Machine-learning estimates, not calculations

formula, space group, case, method, remark, result
cubic BN, -, Zr substituting for B neighboring Ge substituting for B (Zr(B)–Ge(B)), ML-predicted HSE06, -, binding energy of the complex for (Ge(B)-Zr(B))[+2] from Ge(B)[+1] + Zr(B)[+1] (energy cost of separating the pair) -0.75 eV
o-HfO2, Pca21, Ni interstitial neighboring Ta substituting for Hf (Ni(i)–Ta(Hf)), ML-HSE06, -, binding energy of the complex for (Ta(Hf)-Ni(i))[+4] from Ta(Hf)[+1] + Ni(i)[+3] (energy cost of separating the pair) -0.42 eV
hexagonal GaN, -, Cl interstitial neighboring the Cl interstitial (Cl(i)–Cl(i)), estimated HSE06, shallow levels aren't counted, (+2/+1) level's depth below the conduction band minimum 1.37 eV
α-quartz SiO2, -, vacant Si site neighboring Al substituting for Si (Va(Si)–Al(Si)), ML-predicted HSE06, shallow levels aren't counted, (-2/-3) level relative to the valence band maximum 5.5 eV
c-Si, -, Na interstitial neighboring the Cl interstitial (Na(i)–Cl(i)), ML-predicted HSE06, shallow levels aren't counted, (+1/0) level relative to the valence band maximum 0.86 eV
4H-SiC, -, N substituting for C neighboring K substituting for C (N(C)–K(C)), ML-HSE06, shallow levels aren't counted, (+2/+1) level relative to the valence band maximum 0.94 eV
alpha-Al2O3, -, F interstitial neighboring Mg substituting for Al (F(i)–Mg(Al)), surrogate HSE06, shallow levels aren't counted, (+1/0) level relative to the valence band maximum 0.36 eV
bixbyite In2O3, Ia-3, K interstitial neighboring W substituting for In (K(i)–W(In)), estimated HSE06, -, binding energy of the complex for (W(In)-K(i))[+3] from W(In)[+3] + K(i)[+1] + e⁻ (energy cost of separating the pair) -0.69 eV
molybdenite (MoS2), P63/mmc, Ta substituting for Mo neighboring Nb substituting for Mo (Ta(Mo)–Nb(Mo)), ML-predicted HSE06, -, binding energy of the complex for neutral pair from neutral constituents (energy cost of separating the pair) -0.22 eV
zinc-blende GaAs, F-43m, Y substituting for Ga neighboring Be substituting for Ga (Y(Ga)–Be(Ga)), ML-predicted HSE06, -, binding energy of the complex for EF at the CBM (energy cost of separating the pair) 0.13 eV
baddeleyite (ZrO2), -, Cu interstitial neighboring Hf substituting for Zr (Cu(i)–Hf(Zr)), surrogate HSE06, -, binding energy of the complex for (Hf(Zr)-Cu(i))[+2] from Hf(Zr)[0] + Cu(i)[+2] (energy cost of separating the pair) 0 eV
beta-Ga2O3, C2/m, I on O's site next to Lu on Ga's site, estimated HSE06, -, binding energy of the complex for (I(O)-Lu(Ga))[+3] from I(O)[+3] + Lu(Ga)[0] (energy cost of separating the pair) 0.2 eV
HfZrO4, Pc, "Be interstitial neighboring Y substituting for Hf (Be(i)–Y(Hf)), ordered alloy phase", surrogate HSE06, -, binding energy of the complex for (Y(Hf)-Be(i))[+1] from Y(Hf)[-1] + Be(i)[+2] (energy cost of separating the pair) 0.47 eV
CaF2, Fm-3m, H interstitial neighboring B substituting for Ca (H(i)–B(Ca)), surrogate HSE06, shallow levels aren't counted, (0/-2) level relative to the valence band maximum 8.44 eV
bixbyite Sc2O3, -, "Te–vacancy pair moving on the O sublattice, 2+ charge state", surrogate r2SCAN, -, migration barrier 2.53 eV